All results below come from a machine-learned surrogate that estimates what the named method would give; none is a calculation or measurement. Some random noise has been added.

System: one Hf atom in an interstitial position where ScGe meets SiGe(110) (remark: an idealized interface); functional: ML-r2SCAN; dopant segregation energy (positive if the dopant prefers the semiconductor interior to every interface site): about -1.30 eV.
The short answer is that the ML-HSE06 binding energy (cost of moving the two defects far apart, all species neutral) for Sb at a site normally held by O with P occupying one O site as its nearest neighbour in bixbyite Y2O3 is 1.40 eV.
ML-HSE06 predicts the binding energy (neutral pair relative to its separate neutral parts, positive if bound) for Li occupying one Cd site directly beside substitutional H on the Te site in zinc-blende CdTe to be 1.0 eV.
For the pair binding energy (neutral charge states, negative if unbound) for the nearest-neighbour configuration of a single Cl atom replacing Si and substitutional Bi in silicon, the ML-HSE06 value is 1.5 eV.
We report the ML-r2SCAN relaxed interfacial work of separation for Rh(001) deposited over O at a coverage of 1/4 ML on SiC(10-10) (4H structure) (remark: not checked against measurements) as 2.92 J/m².
If you need the defect binding energy (pair and separate parts all uncharged, positive means bound) for the O interstitial adjacent to Zn substituting for Si in Si (Fd-3m), ML-HSE06 gives 0.3 eV.
System: Cu(111) on B-ended Mo2B(001) (CuAl2 structure) with S at a dose of 1.2e15 cm^-2 trapped beneath the film (remark: not checked against measurements); functional: ML-r2SCAN; impurity-modified work of separation: about 1.1 J/m2.
ML-r2SCAN+rVV10 puts the relaxed adhesion energy (work per area to split the interface, minimized over which surface keeps the impurity) for the Ir(111)/Na2O(111) (antifluorite structure) junction incorporating 5.8e14 P atoms per square centimetre (remark: this method failed a lab check: a work of adhesion's change between two substrates) at 0.7 J/m2.
With ML-r2SCAN, the solute segregation energy (energy with the dopant at its preferred interface site less that with it in the semiconductor) for the Ni interstitial at an interface site in the RhGe/Si(001) stack (remark: an idealized interface) is -1.32 eV.
Entry for the nearest-neighbour pair of one B atom in an interstitial position and Br at a site normally held by C in C: ML-HSE06 binding energy (separated minus paired, all defects neutral) = about 3.1 eV.
With the ML-HSE06 functional, the neutral-state binding energy for the first-neighbour pair formed by the Zn interstitial and In occupying one Si site in SiGe (F-43m) works out to 1.6 eV.
With exchange and correlation described by ML-r2SCAN, the work of separation (relaxed separated slabs minus the joined interface, per unit area, with the impurity on its preferred side) for the Sr(111)/N-ended Ta2N(-12-11) (ε-Fe2N structure) junction incorporating 5.9 atoms of H per square nanometre (remark: not checked against measurements) is about 1.4 J/m2.
